Approximate values: calculated results with some random noise added.

The approximate r2SCAN result for the segregation energy (from the interior of Si0.75Ge0.25) of the Si0.75Ge0.25/Si(001) heterojunction with Be on an interfacial Ge or Si site (impurity sheet density 0.84×10¹⁴ cm⁻²) (remark: the alloy is an ordered stand-in) is about 0.11 eV.
Next is the silicon-carbon pair (Si_{Al}–C_{As}) in B3 aluminum arsenide, where approximate r2SCAN puts the lowest energy found relative to the nearest pair (charge 0, 4.71 Å apart) at -0.1 eV.
For the top of the highest hop in which the guest moves of diffusion of the As_{N}-V_{N} complex in hexagonal boron nitride (1+ charge state), approximate HSE06 yields about 3.49 eV.
In this work, the binding energy (positive if they attract) (Fe_Ga(0) + Sn_Ga(+1) → Fe_Ga–Sn_Ga(+1)) for the tin-iron pair (Sn_{Ga}–Fe_{Ga}) in wurtzite gallium nitride at the approximate HSE06 level is 0.24 eV.
When Si-site As at the junction of amorphous Ti0.50(Si,Ge)0.50 with Si0.5Ge0.5 (sample no. 4, layer 5, site no. 1, local environment: 1 Ge, 3 Si) is treated with approximate HSE06+SOC, the shift of the electron barrier is about -0.76 eV.
For diffusion of the Zr_{Ge}-V_{Ge} complex in rutile germanium dioxide (4- charge state), approximate r2SCAN gives the migration barrier (along [1 1 0]) as about 2.9 eV.
With the approximate r2SCAN functional, the upper bound on the migration barrier (in all three dimensions) for diffusion of the Cd_{Be}-V_{Be} complex in wurtzite beryllium oxide (2- charge state) works out to about 2.5 eV.
The approximate HSE06 result for the transition level above valence band (+2/0) of the bismuth-bismuth pair (Bi_{Ge}–Bi_{Ge}) in α-germanium is about 0.00 eV.
Using approximate r2SCAN, we find that the activation energy of diffusion for diffusion of the Nb_{Al}-V_{Al} complex in fcc aluminum is about 3.1 eV.
Here the shift of the electron barrier for Sb for Si in plane 5 (site 1, with 1 Ge and 3 Si as neighbours) at a contact of amorphous Ti0.50(Si,Ge)0.50 on Si0.5Ge0.5, wide sample 2 is given by approximate r2SCAN (VASP, relaxed) as about -0.42 eV.
With approximate r2SCAN, the lowest energy found relative to the nearest pair (charge +3, 4.03 Å apart) for the vacancy-titanium pair (V_{O}–Ti_{In}) in bixbyite indium oxide (Ia-3) is 0.31 eV.
With the approximate r2SCAN functional, the binding energy (positive if they attract) (C_Ga(+1) + v_Ga(-1) → C_Ga–v_Ga(0)) for C on Ga's site next to a vacancy of Ga in wurtzite GaN (P63mc) works out to 1.91 eV.
The approximate HSE06 value of the metastable transition level below conduction band (-1/-2) for the lanthanum-aluminum pair (La_{Hf}–Al_{Zr}) in ordered Hf0.5Zr0.5O2 (Pc, ordered alloy structure) is 4.7 eV.
With the approximate r2SCAN functional, the segregation energy (from the interior of Si) for the Si0.5Ge0.5/Si(110) heterojunction with In on an interfacial Ge or Si site (impurity sheet density 1.19×10¹⁴ cm⁻²) (remark: the alloy is an ordered stand-in) works out to -0.3 eV.
In this work, the unrelaxed work of separation for the Ir (110)–HfSe2 monolayer interface (remark: the sheet didn't stay whole) at the approximate r2SCAN+rVV10 level is about 1.9 J/m².
This section concerns N in place of Ge or Si at the interface of Si0.5Ge0.5 on Ge(001) (1.55×10¹⁴ per cm²) (remark: another sort of site lies lower; the alloy is an ordered stand-in), whose energy relative to the main interface site (in place of Ge, in the sixth atomic layer of Ge) in approximate r2SCAN is about 0.52 eV.
Checked the approximate r2SCAN upper bound on the migration barrier (within the (1 0 0) plane) for F migration by the vacancy mechanism in Al2O3 (C2/m, θ-phase, on O's site, paired with a vacancy of O, charge +3) (remark: The guest and the vacancy have formal charges of one sign, so they may repel, and be kept together only by the definition) and got about 2.7 eV.
Evaluating the binding energy (positive if they attract) (La_Hf(-1) + N_O(+4) → La_Hf–N_O(+3)) for the nitrogen-lanthanum pair (N_{O}–La_{Hf}) in monoclinic hafnium oxide (remark: the host may rearrange around La_Hf–N_O(+3)) with approximate HSE06 gives about 1.45 eV.
